Estimated by a model fitted to DFT

P4/mcc NbTe4(110) on Pm-3m Ca3PN(100) / ML-estimated r²SCAN+rVV10 (remark: this method failed a lab check: work of separation) / ideal work of separation: 1.2 J/m^2
NbRu(111) with an In(110) overlayer / ML-estimated r²SCAN+rVV10 / ideal work of separation: 3.3 J/m^2
PdP$_{2}$O$_{6}$(010) with a ThP(100) overlayer / ML-estimated r²SCAN+rVV10 (remark: this method failed a lab check: work of separation) / ideal work of separation: 1.5 J/m^2
P21/c Co2Al9(001) on Pnma FeB(110) / ML-estimated r²SCAN+rVV10 / ideal work of separation: 3.5 J/m^2
Zr(0001)/molybdenum disilicide-structured MoSi$_{2}$(101) interface / ML-estimated r²SCAN+rVV10 (remark: this method has passed no lab check, and failed one on pairs that react) / ideal work of separation: 4.2 J/m^2
P-6m2 WC(10-10) on Cmcm BaPd(010) / ML-estimated r²SCAN+rVV10 / ideal work of separation: 2 J/m^2
Fm-3m Rh2P(100) on Fm-3m MgO(100) / ML-estimated r²SCAN+rVV10 (remark: this method failed a lab check: work of separation) / ideal work of separation: 1.4 J/m^2
TaSe$_{3}$(001) with a ScAl$_{3}$(110) overlayer / ML-estimated r²SCAN+rVV10 / ideal work of separation: 1.5 J/m^2
PtSn$_{2}$(110) with a SrGa$_{4}$(112) overlayer / ML-estimated r²SCAN+rVV10 / ideal work of separation: 1.3 J/m^2
CdSnAs$_{2}$(110) with a Zr(0001) overlayer / ML-estimated r²SCAN+rVV10 (remark: this method failed a lab check: work of separation) / ideal work of separation: 2.6 J/m^2
MnPd(110) with a ScGe(111) overlayer / ML-estimated r²SCAN+rVV10 / ideal work of separation: 2.7 J/m^2
NaHF$_{2}$(01$\bar{1}$2) with a TiSi$_{2}$(021) (Cmcm) overlayer / ML-estimated r²SCAN+rVV10 (remark: this method failed a lab check: work of separation) / ideal work of separation: 0.4 J/m^2